TiOF (P41212) by ML-r2SCAN+U shifted to the HSE06 gap -> direct-transition absorption coefficient α(589 nm) 5 per μm
TiSi3O9 (Cc, #9) by ML-r2SCAN+U shifted to the HSE06 gap -> direct-transition absorption coefficient α(589 nm) 0 per μm
Mg2Hg2OF6 (Fd-3m, #227) by ML-r2SCAN shifted to the HSE06 gap -> direct-transition absorption coefficient α(589 nm) 0 per μm
Bi2TeSeI2 (Cm) by ML-r2SCAN+rVV10 shifted to the HSE06 gap -> direct-transition absorption coefficient α(589 nm) 4 per μm
Cs2SiTe2Se (P-1, #2) by ML-r2SCAN+rVV10 shifted to the HSE06 gap -> direct-transition absorption coefficient α(589 nm) 0 per μm
Ni2Mn3S8 (C2/m, #12) by ML-r2SCAN+U shifted to the HSE06 gap -> direct-transition absorption coefficient α(589 nm) 42 per μm
FrNa4F5 (C2/m, #12) by ML-r2SCAN shifted to the HSE06 gap -> direct-transition absorption coefficient α(589 nm) 0 per μm
C14H13NO7 (P21, #4) by ML-r2SCAN+rVV10 shifted to the HSE06 gap -> direct-transition absorption coefficient α(589 nm) 0 per μm
Ge8H10N2O7S (P-1, #2) by ML-r2SCAN+rVV10 shifted to the HSE06 gap -> direct-transition absorption coefficient α(589 nm) 0 per μm
C12H13FO3 (P21, #4) by ML-r2SCAN+rVV10 shifted to the HSE06 gap -> direct-transition absorption coefficient α(589 nm) 0 per μm
Sr2Mg2As2O (C2/m, #12) by ML-r2SCAN shifted to the HSE06 gap -> direct-transition absorption coefficient α(589 nm) 0 per μm
Ag2MgGeTe4 (I-42m, #121) by ML-r2SCAN+rVV10 shifted to the HSE06 gap -> direct-transition absorption coefficient α(589 nm) 20 per μm
BiMgO2Br (P4mm, #99) by ML-r2SCAN shifted to the HSE06 gap -> direct-transition absorption coefficient α(589 nm) 0 per μm
feldspar-type SrGa2Si2O8 by ML-r2SCAN shifted to the HSE06 gap -> direct-transition absorption coefficient α(589 nm) 0 per μm
MoNp3O8 (Cmmm, #65) by ML-r2SCAN shifted to the HSE06 gap -> direct-transition absorption coefficient α(589 nm) 15 per μm
Sc6O7Br5 (P1, #1) by ML-r2SCAN+U shifted to the HSE06 gap -> direct-transition absorption coefficient α(589 nm) 0 per μm
Ca2FeO3 (C2/c) by ML-r2SCAN+U shifted to the HSE06 gap -> direct-transition absorption coefficient α(589 nm) 0 per μm
Mg2AsSe (Cm, #8) by ML-r2SCAN shifted to the HSE06 gap -> direct-transition absorption coefficient α(589 nm) 2 per μm
SrCaV2O6 (Pmc21, #26) by ML-r2SCAN+U shifted to the HSE06 gap -> direct-transition absorption coefficient α(589 nm) 8 per μm
RbZrF4 (Cmcm, #63) by ML-r2SCAN+U shifted to the HSE06 gap -> direct-transition absorption coefficient α(589 nm) 0 per μm
MnAlV4O12 (P4mm) by ML-r2SCAN+U shifted to the HSE06 gap -> direct-transition absorption coefficient α(589 nm) 0 per μm
N30H22 (P-1, #2) by ML-r2SCAN+rVV10 shifted to the HSE06 gap -> direct-transition absorption coefficient α(589 nm) 0 per μm
Cs3ClO5 (Cmcm) by ML-r2SCAN shifted to the HSE06 gap -> direct-transition absorption coefficient α(589 nm) 0 per μm
PbHf(PO4)2 (C2/m, #12) by ML-r2SCAN shifted to the HSE06 gap -> direct-transition absorption coefficient α(589 nm) 0 per μm